Machine-learning estimates, not calculations

compound  theory  remark  interfacial work of separation [J/m2]
I41/amd YSi2(001) on P-4m2 CdZnTe2(001) [zincblende (100)]  ML-r2SCAN+rVV10  this method failed a lab check: work of separation  0.6